Within ML-r²SCAN and r²SCAN+rVV10, C8H20BNaN4 (space group P21212) is found to have an electronic contribution to the dielectric constant of 2.34.

a (10-11)-oriented Ba8La15RhSe32 surface (space group R-3m) was studied in ML-DFT-r2SCAN, where its E_surf equals 0.56 J/m2.

BiSrSeI3 (space group P3m1) was studied in ML-r²SCAN+rVV10, where its rigidity modulus equals 8.4 GPa.

amorphous (SiO2)0.55(HfO2)0.37(ZnO)0.08 was studied in ML-r²SCAN with HSE06's shift (remark: a learned potential made the glass; this method failed a lab check), where its predicted optical band gap (Tauc) equals 6.00 eV.

MnVS4 (space group P2/m) was studied in ML-r²SCAN+rVV10, where its formation energy from the elements equals -0.88 eV per atom.

Within ML-DFT-HSE06, a (001)-oriented C14H16Cs2F6N6O8S2 surface (space group C2/m) (from the bulk band edges) is found to have an ionisation energy of 6.36 eV.

Li2MnSnSe4 (space group Pmn21) was studied in ML-r²SCAN+rVV10 (remark: without LO-TO splitting), where its ω_max(Γ) equals 340 cm⁻¹.

amorphous Si0.65Ti0.22Mg0.13O1.138N0.488 was studied in ML-DFT-r2SCAN (remark: a learned potential made the glass), where its formation energy per atom equals -2.33 eV per atom.

Within ML-DFT-HSE06, Al7GaHg4Se16 (space group Cc) is found to have a predicted band gap of 2.17 eV.

a (010)-oriented K2PdSb2 surface (space group Cmcm) was studied in an ML model of the study of adsorption in HSE06 (starting from r²SCAN's structures), where its N adsorption energy (HSE06) equals 1.73 eV.

The (11-21) surface of GaCrS3 (space group P31c) was studied in ML-DFT-r2SCAN, where its ionisation energy equals 5.92 eV.

Within an ML model of a dielectric-dependent hybrid+SOC, a β-Al0.75In0.25GaO3/β-(Al0.625Ga0.375)2O3 heterostructure (substrate: β-Al0.25Ga1.75O3(010)) (remark: this method failed a lab check) is found to have a valence band offset (first layer relative to the second layer) of 0.09 eV.